Approximate values from a learned model for real and hypothetical materials.

When Tm2O2S(0001)/BaSnO3(100) is calculated with ML-r²SCAN+rVV10 with HSE06 band edges (remark: 4f levels left out), the band offset VBM(film) − VBM(substrate) is 1.4 eV.
When a-ZrO2 covered by Ru3Pd is calculated with ML-r2SCAN meta-GGA (remark: a learned potential made the glass), the W_sep (unrelaxed) is 1.7 J/m2.
We ran ML-r²SCAN+rVV10 on a neutral silicon vacancy (VSi) in Be2GeSiAs4 (I-4) (Si-rich conditions) and found that its formation enthalpy is 2.8 eV.
We ran ML-r2SCAN meta-GGA on Li2CoGeS4 (Pc) and found that its static dielectric constant ε0 is 7.